Estimates from a network trained on simulations for materials that may not exist.

With ML-DFT (r2SCAN), we obtain for one barium and one holmium atom with their lattice sites swapped in BaHo2PdO5 [#127] (charge: 0) a formation energy of a close antisite pair of 2.9 eV.

Calculations on Sr$_{2}$SiSe$_{4}$ [R-3] (at 300 K) with ML-DFT (r2SCAN) yield a lattice thermal conductivity without isotope scattering of 0.6 W/m-K.

Calculations on a single antimony impurity atom in ω-titanium with ML-DFT (r2SCAN) yield a dissolution energy from the elemental solute of -1.3 eV.

Calculations on Ga$_{7}$Pd$_{2}$Sc$_{3}$ [Cmmm] with ML-DFT (r2SCAN) yield a resistivity ρ at 300 K of 33 uOhm cm.

Calculations on OsIn$_{2}$Gd$_{6}$O$_{18}$ [P4$_{2}$/mnm] (at 300 K) with ML-DFT (r2SCAN) yield a lattice thermal conductivity without isotope scattering of 4 W/m-K.

Calculations on a TaN(10-10) (P-6m2) contact on LaYO$_{3}$(110) with ML-r²SCAN+rVV10 with HSE06 band edges (remark: this method failed a lab check) yield an n-SBH of 3.4 eV.

Calculations on V$_{2}$Be$_{2}$Cu$_{5}$BS$_{10}$ [P1] with ML-hybrid DFT (HSE06) yield an estimated VBM–CBM gap of 1.3 eV.

Calculations on Al$_{4}$RaO$_{7}$ [Pnma] with ML-DFT (r2SCAN) yield a rigidity modulus of 38 GPa.

With ML-r²SCAN and HSE06, we obtain for Mo$_{2}$LaKO$_{8}$ [P-3m1] a high-frequency dielectric constant ε$_{∞}$ of 2.8.

With ML-DFT (r2SCAN), we obtain for Sr6La3Ga2PtV6O27 [P-31m] a rigidity modulus of 94 GPa.

With ML-DFT (r2SCAN), we obtain for the (11-20) surface of Au5Tl2Ir [P6/mmm] a surface energy of 0.6 J/m2.

With ML-DFT (r2SCAN), we obtain for a (20-1)-oriented surface of CrKCsO$_{4}$ [P2$_{1}$/m] a VBM depth below vacuum of 5.6 eV.

Calculations on a (103)-oriented surface of Hg$_{2}$AgIrRh$_{2}$Y$_{2}$ [Pmmm] with ML-r²SCAN+rVV10 yield a work function Φ of 4.0 eV.

With an ML model of the study of a defect (r²SCAN+rVV10, against HSE06's band edges), we obtain for interstitial H in CdIn4As4Se [R3m] (remark: further charges may be stable) a defect formation energy E$_{f}$ (E$_{F}$ at midgap, most favorable chemical potentials) of 1.2 eV.

Calculations on LaPt$_{2}$(110)/Hf(10-11) with ML-r²SCAN+rVV10 (remark: this method failed a lab check) yield a work of separation (WoS) of 3.9 J/m2.

Calculations on a neutral Ba vacancy in BaW4O12 [Im-3m] (Ba-rich) with ML-DFT (r2SCAN) yield a defect formation enthalpy ΔH$_{f}$ of 5.2 eV.